Compound	Space group	Functional	Electronic dielectric constant
cubic Ca₈SrB₆N₁₂	Pm3̄m, No. 221	ML-DFT-HSE06	3.8